# Approximate values from a learned model for possibly hypothetical materials (not first-principles results)

crystal, space group, functional, result
SrPt2Ga2, P4/nmm, ML-DFT-r2SCAN, interband part of Im ε(ω) at a photon energy of 3 eV 7.2
Cu₁₆Fe₇MnSn₈Se₃₂, No. 121, ML-DFT-r2SCAN, magnetic polarization J 0.01 T
PtRh₄Al₃, No. 166, ML-DFT-r2SCAN, density 11 g cm⁻³
Zn₃Au₄In, No. 139, ML-DFT-r2SCAN, interband part of Im ε(ω) at a photon energy of 1.5 eV 20